Ba0.5Pb0.5TiO3/BiAlO3 heterojunction on KTaO3(001)
functional: an ML model of a dielectric-dependent hybrid+SOC
remark: this method failed a lab check
Ec(BiAlO3) - Ec(Ba0.5Pb0.5TiO3): -0.11 eV

BiScO3/AgTaO3 heterojunction on KNbO3(001)
functional: an ML model of a dielectric-dependent hybrid+SOC
remark: this method failed a lab check
Ec(AgTaO3) - Ec(BiScO3): -0.45 eV

NaSbO3/Sr0.5Pb0.5Hf0.5Ge0.5O3 heterojunction on LaScO3(001)
functional: an ML model of a dielectric-dependent hybrid+SOC
remark: this method failed a lab check
Ec(Sr0.5Pb0.5Hf0.5Ge0.5O3) - Ec(NaSbO3): 2.90 eV

Ba0.5Pb0.5Hf0.5Ti0.5O3/K0.5Ag0.5Ta0.5Sb0.5O3 on NaSbO3(001)
functional: an ML model of a dielectric-dependent hybrid+SOC
remark: this method failed a lab check
Ec(K0.5Ag0.5Ta0.5Sb0.5O3) - Ec(Ba0.5Pb0.5Hf0.5Ti0.5O3): 0.44 eV

PbSn0.75Ti0.25O3/PbTiO3 heterojunction on Sr0.5Pb0.5SnO3(001)
functional: an ML model of a dielectric-dependent hybrid+SOC
remark: this method failed a lab check
Ec(PbTiO3) - Ec(PbSn0.75Ti0.25O3): -0.59 eV

Sr0.5Pb0.5SnO3/Y0.5Bi0.5Al0.25Sc0.75O3 heterojunction on BaSnO3(001)
functional: an ML model of a dielectric-dependent hybrid+SOC
remark: this method failed a lab check
Ec(Y0.5Bi0.5Al0.25Sc0.75O3) - Ec(Sr0.5Pb0.5SnO3): 1.26 eV

Ba0.5Sr0.5HfO3/PbTiO3 heterojunction on Sr0.5Pb0.5SnO3(001)
functional: an ML model of a dielectric-dependent hybrid+SOC
remark: this method failed a lab check
Ec(PbTiO3) - Ec(Ba0.5Sr0.5HfO3): -2.20 eV

PbHf0.5Sn0.5O3/Y0.5Bi0.5ScO3 heterojunction on CaZrO3(001)
functional: an ML model of a dielectric-dependent hybrid+SOC
remark: this method failed a lab check
Ec(Y0.5Bi0.5ScO3) - Ec(PbHf0.5Sn0.5O3): 1.24 eV

β-Ga2O3/β-Al1.25Ga0.75O3 on β-Al0.75Ga1.25O3(−201)
functional: an ML model of a dielectric-dependent hybrid+SOC
remark: this method failed a lab check
Ec(β-Al1.25Ga0.75O3) - Ec(β-Ga2O3): 1.07 eV

Ba0.5Pb0.5ZrO3/PbSnO3 heterojunction on La0.5Bi0.5Ga0.25Sc0.75O3(001)
functional: an ML model of a dielectric-dependent hybrid+SOC
remark: this method failed a lab check
Ec(PbSnO3) - Ec(Ba0.5Pb0.5ZrO3): -1.07 eV

LaGa0.25Y0.75O3/Ba0.5Ca0.5Zr0.25Hf0.75O3 heterojunction on SrTiO3(001)
functional: an ML model of a dielectric-dependent hybrid+SOC
remark: this method failed a lab check
Ec(Ba0.5Ca0.5Zr0.25Hf0.75O3) - Ec(LaGa0.25Y0.75O3): -1.20 eV

SrTiO3/K0.5Na0.5SbO3 heterojunction on BaSn0.5Ge0.5O3(001)
functional: an ML model of a dielectric-dependent hybrid+SOC
remark: this method failed a lab check
Ec(K0.5Na0.5SbO3) - Ec(SrTiO3): -1.99 eV

SrZrO3/CaHfO3 heterojunction on BaSn0.5Ge0.5O3(001)
functional: an ML model of a dielectric-dependent hybrid+SOC
remark: this method failed a lab check
Ec(CaHfO3) - Ec(SrZrO3): 0.87 eV

β-Al0.5In0.5GaO3/β-Al0.25Ga1.75O3 heterojunction on β-Al1.25Ga0.75O3(010)
functional: an ML model of a dielectric-dependent hybrid+SOC
remark: this method failed a lab check
Ec(β-Al0.25Ga1.75O3) - Ec(β-Al0.5In0.5GaO3): 0.49 eV

SrSn0.25Ti0.75O3/SrTiO3 on Sr0.5Pb0.5HfO3(001)
functional: an ML model of a dielectric-dependent hybrid+SOC
remark: this method failed a lab check
Ec(SrTiO3) - Ec(SrSn0.25Ti0.75O3): -0.08 eV

BaSn0.25Ti0.75O3/SrZrO3 heterojunction on CaTiO3(001)
functional: an ML model of a dielectric-dependent hybrid+SOC
remark: this method failed a lab check
Ec(SrZrO3) - Ec(BaSn0.25Ti0.75O3): 1.87 eV